Machine-learning estimates, not calculations

At the estimated HSE06 level, a single F interstitial next to an extra N atom between lattice sites in monoclinic HfO2 (P21/c) shows a binding energy (positive if they attract) (F_i(-1) + N_i(+2) → F_i–N_i(+1)) of 1.26 eV.